Surrogate-model predictions

trigonal silicon nitride (10-10) grown on cubic lanthanum oxide (110)
functional: ML-predicted r2SCAN+rVV10
ideal work of separation: 2.59 J/m^2

P63/mmc La(0001) on P63/mcm Zr5Ge3(10-10)
functional: ML-predicted r2SCAN+rVV10
ideal work of separation: 2.61 J/m^2

Hf3Te2(001) grown on dicalcium silicide (001)
functional: ML-predicted r2SCAN+rVV10
remark: this method failed a lab check: work of separation
ideal work of separation: 0.71 J/m^2

Cmcm YSi(001) on Fd-3m LuIr2(110)
functional: ML-predicted r2SCAN+rVV10
ideal work of separation: 3.42 J/m^2

FeCo(110) grown on potassium peroxide (111)
functional: ML-predicted r2SCAN+rVV10
remark: this method failed a lab check: work of separation
ideal work of separation: 0.59 J/m^2

aluminum diboride (0001) grown on scandium diboride (0001)
functional: ML-predicted r2SCAN+rVV10
ideal work of separation: 4.58 J/m^2

fcc cobalt(100) grown on trivanadium silicide (110)
functional: ML-predicted r2SCAN+rVV10
ideal work of separation: 4.83 J/m^2

Nb3Se4(10-10) grown on thorium mononitride (100)
functional: ML-predicted r2SCAN+rVV10
ideal work of separation: 1.53 J/m^2

indium phosphide (110) grown on copper indium diselenide (101)
functional: ML-predicted r2SCAN+rVV10
ideal work of separation: 0.73 J/m^2

palladium monogermanide (011) grown on yttrium tantalate (010)
functional: ML-predicted r2SCAN+rVV10
remark: this method failed a lab check: work of separation
ideal work of separation: 0.53 J/m^2

Cmmm BiTi8O7(010) on Pnma SrCaGe(101)
functional: ML-predicted r2SCAN+rVV10
remark: this method failed a lab check: work of separation
ideal work of separation: 1.17 J/m^2

iridium(111) grown on KYS2(10-14)
functional: ML-predicted r2SCAN+rVV10
remark: this method failed a lab check: work of separation
ideal work of separation: 1.44 J/m^2

zirconium digermanide (010) grown on Nb5N6(10-10)
functional: ML-predicted r2SCAN+rVV10
ideal work of separation: 3.98 J/m^2

iron carbide (010) grown on HgCdTe2(100) [zincblende (110)]
functional: ML-predicted r2SCAN+rVV10
remark: this method failed a lab check: work of separation
ideal work of separation: 1.92 J/m^2

arsenic telluride (001) grown on zinc fluoride (100)
functional: ML-predicted r2SCAN+rVV10
ideal work of separation: 0.34 J/m^2

gadolinium vanadate (100) grown on xenon(111)
functional: ML-predicted r2SCAN+rVV10
ideal work of separation: 0.16 J/m^2

Pnma SrZrO3(010) on I-42m Cu2CdSnS4(001)
functional: ML-predicted r2SCAN+rVV10
ideal work of separation: 0.89 J/m^2

V2GaC(0001) grown on dititanium nitride (110)
functional: ML-predicted r2SCAN+rVV10
ideal work of separation: 3.88 J/m^2

F-43m InP(111)B on R-3m Cs2O(0001)
functional: ML-predicted r2SCAN+rVV10
ideal work of separation: 0.39 J/m^2

titanium aluminide (001) grown on niobium-germanium(100)
functional: ML-predicted r2SCAN+rVV10
ideal work of separation: 4.05 J/m^2

Cmcm YSi(010) on Pm-3m LaMg(110)
functional: ML-predicted r2SCAN+rVV10
ideal work of separation: 1.47 J/m^2

I41/amd YSi2(101) on R-3c CaCO3(10-14)
functional: ML-predicted r2SCAN+rVV10
remark: this method failed a lab check: work of separation
ideal work of separation: 0.82 J/m^2

nickel monoaluminide (110) grown on beryllium sulfide (100)
functional: ML-predicted r2SCAN+rVV10
remark: this method failed a lab check: work of separation
ideal work of separation: 1.12 J/m^2

nickel monoboride (010) grown on thorium monophosphide (100)
functional: ML-predicted r2SCAN+rVV10
ideal work of separation: 2.21 J/m^2

Zr5Si3(0001) grown on gallium arsenide (111)A
functional: ML-predicted r2SCAN+rVV10
remark: this method failed a lab check: work of separation
ideal work of separation: 2.83 J/m^2

Cmc21 Bi2SiO5(100) on Pnma YCuS2(100)
functional: ML-predicted r2SCAN+rVV10
ideal work of separation: 1.2 J/m^2

chromium dioxide (110) grown on NdMg2(100)
functional: ML-predicted r2SCAN+rVV10
ideal work of separation: 3.61 J/m^2

Zr5Al3C(10-11) grown on RbNdS2(10-14)
functional: ML-predicted r2SCAN+rVV10
remark: this method failed a lab check: work of separation
ideal work of separation: 1.24 J/m^2

CaMg2Bi2(0001) grown on sodium bismuthate (0001)
functional: ML-predicted r2SCAN+rVV10
ideal work of separation: 1.77 J/m^2

P63/mmc Lu(10-10) on I4/mmm Sr4As2O(001)
functional: ML-predicted r2SCAN+rVV10
remark: this method failed a lab check: work of separation
ideal work of separation: 1.15 J/m^2

strontium sulfide (100) grown on AlInAs2(100) [zincblende (110)]
functional: ML-predicted r2SCAN+rVV10
ideal work of separation: 0.44 J/m^2

R-3m Sb2Te3(0001) on R-3 SbI3(0001)
functional: ML-predicted r2SCAN+rVV10
ideal work of separation: 0.27 J/m^2